These calculated values have been blurred a little, so none is exact

approximate HSE06 predicts that P occupying one Si site adjacent to an empty Si lattice site in α-quartz SiO2 (P3221) (remark: P_Si–v_Si(+1) may not be converged) has a transition level for +1/0 relative to the VBM of 2.32 eV.
approximate HSE06 gives a chlorine atom occupying an oxygen site in cuprite Cu2O (remark: the host may rearrange around Cl_O(-1)) a thermodynamic +1/-1 level above the valence band of 1.21 eV.
approximate HSE06 gives the Ba_Hf-Sn_Hf complex in monoclinic HfO2 a E(-1/-2) − E_VBM of 1.79 eV.
approximate HSE06 gives C on the O site paired with a W_In substitution in bixbyite In2O3 (Ia-3) (remark: C_O–W_In(+5) has rearranged away from the named sites; the host may rearrange around C_O–W_In(+5); C_O–W_In(+5) may not be converged; a level of C_O–W_In may be missing) a thermodynamic +5/+3 level above the valence band of 1.07 eV.
approximate HSE06 predicts that carbon on the oxygen site paired with lanthanum replacing a zirconium atom in HfZrO4 (Pc) (an ordered alloy) (remark: the host may rearrange around C_O–La_Zr(+3)) has a E(+3/+1) − E_VBM of 2.93 eV.
approximate HSE06 gives N on O's site next to a vacancy of Zn in wurtzite ZnO (remark: N_O–v_Zn(+3) can rearrange into a lower defect; N_O–v_Zn can rearrange into a lower defect) an energy of the +3/+1 transition above the valence band top of 1.43 eV.
approximate HSE06 predicts that the F_O-Hf_Al complex in θ-Al2O3 has a ε(+2/0) − E_V of 4.8 eV.
approximate HSE06 gives Sc on the Mg sublattice with Ti at a site normally held by Mg as its nearest neighbour in rock-salt MgO a transition level above valence band (+1/0) of 5.77 eV.
approximate HSE06 predicts that a Cl_S substitution paired with W replacing a Mo atom in bulk 2H-MoS2 has a ε(+1/0) referenced to the valence band edge of 0.91 eV.
approximate HSE06 gives a nearest-neighbor pair of a Ge_La substitution and a Ge_La substitution in A-La2O3 a (0/-2) level measured from the valence band maximum of 3.46 eV.
approximate HSE06 gives Zn at a Ga site beside a Sn_Ga substitution in monoclinic Ga2O3 a location of ε(+1/0) above the valence band edge of 0.61 eV.
approximate HSE06 gives the S_P-H_i complex in zinc-blende InP a +2/0 thermodynamic level (from VBM) of 0.6 eV.
approximate HSE06 gives B on Si's site next to a vacancy of C in 3C-SiC (remark: at or just beyond a band edge in HSE06) a +1/0 ionization level above the VBM of 2.07 eV.
approximate HSE06 gives a complex of a single H interstitial and the In_Ga substitutional defect at nearest-neighbour separation in wurtzite GaN a +1/-1 level, VBM-referenced of 3.73 eV.
approximate HSE06 gives a V_W vacancy in 2H-WSe2 (P63/mmc) (remark: at or just beyond a band edge in HSE06) an energy of the +1/0 transition above the valence band top of 0.25 eV.
approximate HSE06 predicts that Sn replacing a C atom beside S replacing a C atom in diamond (C) (remark: S_C–Sn_C(-1) has rearranged away from the named sites; the host may rearrange around S_C–Sn_C(-1); S_C–Sn_C(-1) may not be converged; S_C–Sn_C(-2) has rearranged away from the named sites; the host may rearrange around S_C–Sn_C(-2); S_C–Sn_C(-2) may not be converged) has a transition level above valence band (-1/-2) of 4.95 eV.
approximate HSE06 predicts that the Si_N-V_N complex in β-Si3N4 has a thermodynamic +3/+2 level above the valence band of 0.22 eV.
approximate HSE06 predicts that a vacant S site with Cl occupying one S site as its nearest neighbour in 2H-WS2 has a E(0/-1) − E_VBM of 1.35 eV.
approximate HSE06 gives N on the Si sublattice and a single Sn atom replacing Si side by side in silicon a 0/-1 thermodynamic level (from VBM) of 0.43 eV.